# Approximate values from a learned model for possibly hypothetical materials (not calculations)

With ML-r²SCAN shifted to the HSE06 gap + spin-orbit coupling, we obtain for K2NbPbBr2Cl7 (space group P1) a threshold energy for direct absorption of 10 per micrometer of 2.96 eV.

Calculations on K2BaNb2O7 (space group I4/mmm) with ML-r²SCAN shifted to the HSE06 gap yield a threshold energy for direct absorption of 10 per micrometer of 4.53 eV.